GaCoNi2 (space group R-3m) | ML-r2SCAN | plasma frequency 5.37 eV
FeP2O7 (space group P2_1/m) | ML-r2SCAN+U | plasma frequency 1.07 eV
CuIr2O6 (space group P6_3mc) | ML-r2SCAN | plasma frequency 1.52 eV
Ti2V2Ni (space group I4/mmm) | ML-r2SCAN | plasma frequency 3.62 eV
Fe2RhPd3 (space group Cmmm) | ML-r2SCAN | plasma frequency 5.20 eV
Nb3In4Ni4Ag9Pt2 (space group Imm2) | ML-r2SCAN | plasma frequency 2.79 eV
Ti2V2C3 (space group R-3m) | ML-r2SCAN | plasma frequency 3.42 eV
HfGaFe4 (space group F-43m) | ML-r2SCAN | plasma frequency 3.41 eV
YSc4TeRh2W3 (space group C2/m) | ML-r2SCAN | plasma frequency 2.51 eV
FeCoSn4 (space group P2/m) | ML-r2SCAN | plasma frequency 3.11 eV
Ti3NbGe2 (space group Pmc2_1) | ML-r2SCAN | plasma frequency 2.37 eV
V5Al17 (space group I4/mmm) | ML-r2SCAN | plasma frequency 1.91 eV